Surrogate-model predictions

* wurtzite AlN, Mn_Al-Mn_Al pair: surrogate HSE06 (remark: shallow levels aren't counted) +2/+1 ionization level above the VBM 0.77 eV
* zinc-blende GaSb, Cu_Ga-Hf_Ga complex: surrogate HSE06 (remark: shallow levels aren't counted) location of ε(0/-1) above the valence band edge 0.05 eV
* Hf0.5Zr0.5O2 in hafnia's polar orthorhombic form, with Hf and Zr in alternate (001) planes, Re_Zr substitution next to a K atom at an interstitial site: ML-predicted HSE06 (remark: shallow levels aren't counted) transition level above valence band (-2/-3) 5.32 eV
* monoclinic Ga2O3, Se_O substitution beside lithium at a gallium site: ML-estimated HSE06 (remark: shallow levels aren't counted) position of the 0/-2 level above the VBM 2.62 eV
* zircon (ZrSiO4), Sb_Zr-H_i pair: ML-estimated HSE06 (remark: shallow levels aren't counted) ε(0/-2) referenced to the valence band edge 5.24 eV
* hafnon, HfSiO4, Cu on Si's site next to interstitial Cl: ML-HSE06 (remark: shallow levels aren't counted) position of the -1/-2 level above the VBM 3.41 eV
* α-Al2O3, S_O substitution paired with a Mn_i interstitial: surrogate HSE06 (remark: shallow levels aren't counted) ε(+5/+4) above the valence band maximum 0.43 eV
* zinc-blende InP, interstitial C and substitutional Lu on the In site side by side: ML-estimated HSE06 (remark: shallow levels aren't counted) ε(0/-1) above the valence band maximum 1.24 eV
* Si-I, pair made of substitutional Pd and vanadium in an interstitial position: ML-predicted HSE06 (remark: shallow levels aren't counted) (1+/0) donor level above the valence band 0.64 eV
* alpha-SnO, single Al atom replacing Sn adjacent to the F_O substitutional defect: ML-HSE06 (remark: shallow levels aren't counted) transition level above valence band (+1/0) 0.03 eV
* tetragonal SrTiO3 (I4/mcm), nearest-neighbour configuration of Ga on the O sublattice and one H atom in an interstitial position: estimated HSE06 (remark: shallow levels aren't counted) +4/+2 ionization level above the VBM 2.21 eV
* zinc-blende SiGe, O on the Ge sublattice with C occupying one Si site as its nearest neighbour, an ordered alloy: surrogate HSE06 (remark: shallow levels aren't counted) +2/+1 ionization level above the VBM 0.07 eV
* zinc-blende GaP, C on P's site next to interstitial Cl: estimated HSE06 (remark: shallow levels aren't counted) position of the 0/-1 level above the VBM 1.69 eV
* germanium, 1NN complex of a single Au atom replacing Ge with Te on the Ge sublattice: ML-HSE06 (remark: shallow levels aren't counted) transition level above valence band (0/-1) 0.64 eV
* 4H-SiC, interstitial C next to interstitial Mn: ML-predicted HSE06 (remark: shallow levels aren't counted) transition level for +1/0 relative to the VBM 2.09 eV
* low quartz (SiO2), N on O's site next to Te on O's site: ML-estimated HSE06 (remark: shallow levels aren't counted) ε(+3/+2) referenced to the valence band edge 0.28 eV